Machine-learning estimates for materials that may not exist:

ML-r2SCAN with hybrid band edges run on NbO1.82N0.45 gate dielectric on GaN (remark: a learned potential made the glass; this method failed a lab check) finished: conduction band offset (Nb1O1.82N0.45 minus GaN) = 0.35 eV
ML-r2SCAN with hybrid band edges run on Zr0.8Dy0.2O1.9 gate dielectric on 4H-SiC (remark: a learned potential made the glass; this method failed a lab check; 4f levels left out) finished: conduction band offset (Zr0.8Dy0.2O1.9 minus 4H-SiC) = 0.29 eV
ML-r2SCAN with hybrid band edges run on amorphous Si0.6Y0.4O1.1N0.47 on GaN (remark: a learned potential made the glass; this method failed a lab check) finished: conduction band offset (Si0.6Y0.4O1.1N0.47 minus GaN) = 2.39 eV
ML-r2SCAN with hybrid band edges run on La0.9Hf0.1Te1.55 gate dielectric on GaN (remark: a learned potential made the glass; this method failed a lab check) finished: conduction band offset (La0.9Hf0.1Te1.55 minus GaN) = 0.97 eV